{"compound": "Au", "space_group": "#139", "system": "isolated Al solute atom", "method": "ML-DFT (r2SCAN)", "heat of solution from its element [eV]": -0.86}
{"compound": "Cu7Sn7B7RuRh", "space_group": "#43", "system": "neutral Cu vacancy, Cu-rich", "method": "ML-DFT (r2SCAN)", "formation energy [eV]": 0.37}
{"compound": "Y2PbAt2", "space_group": "#166", "method": "ML-r2SCAN+rVV10", "electron effective mass [m_e]": 0.40}
{"compound": "Sr3Zn3Ga6Fe2CoS18", "space_group": "#8", "system": "(010) surface", "method": "ML-r2SCAN+rVV10", "surface energy [J/m2]": 0.73}
{"compound": "hexagonal Dy(10-11)/cubic Ar(110) contact", "method": "ML-r2SCAN+rVV10 with HSE06 band edges", "remark": "this method failed a lab check; 4f levels left out", "electron barrier [eV]": 2.27}
{"compound": "amorphous Si64Al31Y5 oxide", "method": "ML-DFT (r2SCAN)", "remark": "a learned potential made the glass", "formation energy [eV/atom]": -3.00}
{"compound": "film of La0.6Si0.4O1.46N0.16 on 4H-SiC", "method": "ML-r2SCAN with hybrid band edges", "remark": "a learned potential made the glass; this method failed a lab check", "electron barrier [eV]": 1.36}
{"compound": "film of Sc0.9In0.1O1.5 on GaN", "method": "ML-r2SCAN with hybrid band edges", "remark": "a learned potential made the glass; this method failed a lab check", "electron barrier [eV]": 1.20}
{"compound": "La2Te4SeS", "space_group": "#38", "method": "ML-r2SCAN+rVV10", "remark": "without LO-TO splitting", "highest zone-center phonon [cm-1]": 226}
{"compound": "NaBr2F", "space_group": "#62", "method": "ML-r2SCAN+rVV10", "estimated band gap [eV]": 2.00}
{"compound": "1L BiOCl/Pb(110)", "method": "ML-r2SCAN+rVV10 with HSE06 band edges", "remark": "this method failed a lab check", "electron barrier [eV]": -0.34}
{"compound": "Zr0.61H0.22Si0.17 glass (ρ = 2.374 g/cm³)", "method": "ML-r2SCAN+rVV10", "remark": "a learned potential made the glass", "formation energy [eV/atom]": -0.38}
{"compound": "KAlMgP2", "space_group": "#1", "system": "(001) surface", "method": "ML-r2SCAN+rVV10", "ionization potential [eV]": 2.11}
{"compound": "Ge0.65S0.27Hf0.08 glass", "method": "ML-r2SCAN+rVV10", "remark": "a learned potential made the glass", "density [g/cm³]": 4.98}
{"compound": "K3Ge2O8", "space_group": "#166", "method": "ML-DFT (r2SCAN)", "bulk modulus [GPa]": 40.8}
{"compound": "NaSrCdGaS4", "space_group": "Pc", "method": "ML-DFT (r2SCAN)", "remark": "without LO-TO splitting", "highest zone-center phonon [cm-1]": 363}
{"compound": "BaYAlTiO6", "space_group": "#7", "system": "(210) surface", "method": "ML-DFT-PBEsol", "surface energy [J/m2]": 1.20}
{"compound": "1L antimonene/Cr(100)", "method": "ML-r2SCAN+rVV10", "unrelaxed work of separation [J/m²]": 4.06}
{"compound": "LiRaPo2", "space_group": "#129", "system": "(001) surface", "method": "an ML model of the study of adsorption in HSE06 (starting from r2SCAN's structures)", "adsorption energy of H by HSE06 [eV]": 0.70}
{"compound": "crystalline YN on amorphous ZrO2 with 2 O/nm² between them", "method": "ML-DFT (r2SCAN)", "remark": "a learned potential made the glass", "unrelaxed work of separation [J/m²]": 3.91}
{"compound": "Na3C3TaSi2O14", "space_group": "Fdd2", "method": "ML-DFT (r2SCAN)", "formation energy [eV/atom]": -2.28}
{"compound": "Ta4Nb7SiRh4", "space_group": "Ama2", "system": "(100) surface", "method": "ML-DFT (r2SCAN)", "work function [eV]": 4.18}
{"compound": "amorphous Si73N17Al10 oxide", "method": "ML-r2SCAN+rVV10", "remark": "a learned potential made the glass", "formation energy [eV/atom]": -2.79}
{"compound": "CaMn2Cl6", "space_group": "#162", "method": "ML-r2SCAN+U+rVV10", "electron effective mass [m_e]": 4.7}
{"compound": "HfNiIrPt", "space_group": "#47", "method": "ML-DFT (r2SCAN)", "bulk modulus [GPa]": 247}
{"compound": "α-CoSO4", "method": "ML-r2SCAN+U", "hole mass [m_e]": 4.2}
{"compound": "Hf4WZn3", "space_group": "#123", "method": "ML-DFT (r2SCAN)", "shear modulus [GPa]": 59}
{"compound": "Mn5Ga10Ir2Rh3", "space_group": "#81", "method": "ML-DFT (r2SCAN)", "shear modulus [GPa]": 54}
{"compound": "Sb on diamond(111)", "method": "ML-r2SCAN with HSE06 band edges", "remark": "this method failed a lab check", "electron barrier [eV]": 3.98}
{"compound": "Mg12Be3GeCl32", "space_group": "#5", "method": "ML-r2SCAN+U+rVV10", "formation energy [eV/atom]": -1.96}
{"compound": "BaMgCo3Si3Au2", "space_group": "I4mm", "system": "(110) surface", "method": "ML-DFT (r2SCAN)", "adsorption energy of H2O by r2SCAN [eV]": -0.84}
{"compound": "1L SnO/TaS2", "method": "ML-r2SCAN+rVV10", "unrelaxed work of separation [J/m²]": 0.26}